# Predictions of a model fitted to DFT for real and hypothetical materials (not simulated directly)

| formula | space group | method | N adsorption energy (RPBE) [eV] |
|---|---|---|---|
| MnSi₂Ag₅Pd₁₀(100) slab | P4/mmm, No. 123 | ML-RPBE | 0.85 |